Surrogate-model predictions for real and hypothetical materials.

ML-r2SCAN predicts that glassy Co68Ti13B19 (remark: a learned potential made the glass; the modulus is about 15% above a fully relaxed glass's) has a Young's modulus of 176 GPa.
ML-r2SCAN+rVV10 gives PbMgTeO6 (0001) (P321, No. 150) a specific surface energy of 1.32 J/m^2.